The following values are all machine-learning estimates of the named functional's results, rather than calculations or measurements. Some random noise has been added.

Surrogate r2SCAN+rVV10 predicts the relaxed separation work for Mg(0001) deposited over B at 5.1 atoms per nm² on FeB-type TiB(210) (remark: this method has passed no lab check, and failed one on pairs that react) to be 2.6 J/m2.
In surrogate r2SCAN+rVV10, the impurity-modified work of separation associated with an overlayer of Nb(110) on BaO-ended cubic perovskite-type BaTiO3(001) with a sheet density of 1.4e15 O atoms per cm² at the buried interface (remark: this method failed a lab check: a work of adhesion's change between two substrates) is 1.0 J/m².
Our surrogate r2SCAN+rVV10 estimate of the interfacial work of separation for the TiN(001)/CrB-type VB(111) boundary decorated with 13.3 atoms of H per square nanometre (remark: this method has passed no lab check, and failed one on pairs that react) is about 0.7 J/m².
For reference, the surrogate r2SCAN+rVV10 film-substrate work of separation (including relaxation, with the impurity remaining on the surface where it is more stable) for the interface between In(101) and ZrO2(001) (baddeleyite structure) containing 5.2e14 H atoms per square centimetre (remark: this method failed a lab check: a work of adhesion's change between two substrates) is about 0.68 J/m2.
The surrogate r2SCAN result for the relaxed work of separation of the Sn(100)/ruthenium diboride-type RuB2(210) stack with 3.4 Ti atoms per square nanometre between the layers (remark: not checked against measurements) is 2.0 J/m².
What does surrogate r2SCAN+rVV10 give for the work of adhesion (energy per area to part the interface into relaxed surfaces, leaving the impurity where the energy is lower) of Sn(100) on antifluorite-type Li2O(111) with 1.25 ML of S between them (remark: this method failed a lab check: a work of adhesion's change between two substrates)? 0.6 J/m2.
Method: surrogate r2SCAN+rVV10; property: relaxed interfacial work of separation; structure: an overlayer of Cu(111) on SiO2(101) (α-cristobalite structure) with 1/2 ML of Cl at the buried interface (remark: this method failed a lab check: a work of adhesion's change between two substrates); value: 0.32 J/m².
In the surrogate r2SCAN+rVV10 description of the Pd(001)/VB(101) (CrB structure) interface with 1/3 ML of H (remark: this method has passed no lab check, and failed one on pairs that react), the relaxed work of separation is 3.8 J/m².
Density functional theory with surrogate r2SCAN+rVV10 puts the impurity-modified work of separation for the interface between Cu(001) and Ta3N5(110) (pseudobrookite structure) containing 6.2e14 Cl atoms per square centimetre (remark: this method failed its lab check) at about 0.5 J/m2.
With surrogate r2SCAN, the interfacial work of separation (both surfaces relaxed, impurity retained by the one that binds it more strongly) for β-silicon nitride-type Si3N4(10-10) coated with Al(111), with Mn at a coverage of 0.36 ML at the boundary (remark: not checked against measurements) is about 2.7 J/m2.
For the Na(110)/ruthenium diboride-type OsB2(110) interface after the addition of 3.6 atoms/nm² of H (remark: not checked against measurements), the interfacial work of separation at the surrogate r2SCAN level of theory is about 1.4 J/m².
Using surrogate r2SCAN+rVV10, we find that the work of separation (relaxed separated slabs minus the joined interface, per unit area, with the impurity on its preferred side) for an interface holding N at a coverage of 0.75 ML between CuZn(110) and TaSi2(11-21) (C40 structure) (remark: this method has passed no lab check, and failed one on pairs that react) is 1.2 J/m2.
Density functional theory with surrogate r2SCAN+rVV10 puts the separation energy per unit area (after relaxation, impurity kept on the side that minimizes the energy) for Ca(111) on N-ended ε-Fe2N-type Ta2N(11-21) with 2.0 atoms of B per square nanometre trapped beneath the film (remark: this method has passed no lab check, and failed one on pairs that react) at 2.2 J/m².
This section concerns an overlayer of Ni(111) on orthorhombic perovskite-type LaInO3(100) with Zr at 0.29 monolayer coverage at the buried interface (remark: not checked against measurements), whose impurity-modified work of separation in surrogate r2SCAN is 2.1 J/m².
